Surrogate-model predictions

Crystal, Symmetry, Case, Theory, Remark, Result
monoclinic HfO2, P21/c, Si on Hf's site next to interstitial C, ML-estimated DFT-HSE06, shallow levels aren't counted, (0/−2) transition level above the valence band 3.72 eV
α-Al2O3, R-3c, N on O's site next to interstitial Li, ML-predicted DFT-HSE06, -, association energy (energy cost of separating the pair) for neutral pair from neutral constituents 5.9 eV
4H-silicon carbide, P63mc, F_i-Sb_C pair, ML-estimated DFT-HSE06, -, association energy (energy cost of separating the pair) for Sb_C^• + F_i^• ⇌ (Sb_C–F_i)^•• 0.15 eV